AlAsS3 (Pbca) by ML-r2SCAN meta-GGA → VB1–VB2 splitting 0.00 eV
triclinic NaCaP3O9 (P-1) by ML-r2SCAN meta-GGA → VB1–VB2 splitting 0.02 eV
tetragonal ordered InSb0.5P0.5 (I-42d) by ML-r²SCAN+rVV10 → VB1–VB2 splitting 0.00 eV
rhombohedral TlLaP2 (R-3m) by ML-r²SCAN+rVV10 → VB1–VB2 splitting 0.06 eV
trigonal K3LaPa2Sn3O14 (P-3) by ML-r2SCAN meta-GGA → VB1–VB2 splitting 0.01 eV
tetragonal K2ZnH18C27Br5Cl (P4) by ML-r²SCAN+rVV10 → VB1–VB2 splitting 0.01 eV
orthorhombic La2Y3B5Te15 (Fdd2) by ML-r2SCAN meta-GGA → VB1–VB2 splitting 0.03 eV
cubic K3HS (Pm-3m) by ML-r2SCAN meta-GGA → VB1–VB2 splitting 0.00 eV
monoclinic MgZn2CdO4 (Cm) by ML-r2SCAN meta-GGA → VB1–VB2 splitting 0.03 eV
monoclinic SrSO3 (P21/c) by ML-r2SCAN meta-GGA → VB1–VB2 splitting 0.00 eV
cubic Cs2HgPo (Fm-3m) by ML-r²SCAN+rVV10 → VB1–VB2 splitting 0.06 eV
monoclinic ordered AgTe0.5S1.5 (Cc) by ML-r2SCAN meta-GGA → VB1–VB2 splitting 0.02 eV
tetragonal Na6SrO4 (P42/nmc) by ML-r2SCAN meta-GGA → VB1–VB2 splitting 0.00 eV
triclinic C28H38Br2Cu2N2P2PtS2 (P-1) by ML-r²SCAN+rVV10 → VB1–VB2 splitting 0.06 eV
tetragonal Ba2CdGe2O7 (P-421m) by ML-r2SCAN meta-GGA → VB1–VB2 splitting 0.01 eV
triclinic La2Ce2AsPO4 (P-1) by ML-r2SCAN meta-GGA → VB1–VB2 splitting 0.02 eV
tetragonal AgCuIn2Se4 (I-4) by ML-r²SCAN+rVV10 → VB1–VB2 splitting 0.00 eV
rhombohedral Cs6Sb9ClO23 (R-3m) by ML-r2SCAN meta-GGA → VB1–VB2 splitting 0.05 eV
cubic Cs2KCrF6 (Fm-3m) by ML-r2SCAN meta-GGA → VB1–VB2 splitting 0.00 eV
KTl2NbTe4 (I4) by ML-r²SCAN+rVV10 → VB1–VB2 splitting 0.26 eV
monoclinic SrZnAs2O7 (P21/c) by ML-r2SCAN meta-GGA → VB1–VB2 splitting 0.00 eV
triclinic Ca10AlTi8NbGe10O50 (P-1) by ML-r2SCAN meta-GGA → VB1–VB2 splitting 0.01 eV
monoclinic CaCuAlS3 (P21/m) by ML-r2SCAN meta-GGA → VB1–VB2 splitting 0.41 eV
monoclinic RbPO2 (C2/c) by ML-r²SCAN+rVV10 → VB1–VB2 splitting 0.27 eV